Sr2SnS4 in P21/c, T = 300 K; ML-r²SCAN+rVV10; median heat-carrier MFP 11.5 nm
SrV4Co2H10O19 in P-1; ML-r²SCAN+U+rVV10 shifted to the HSE06 gap; direct optical absorption onset E_onset at 10 μm⁻¹ 4.25 eV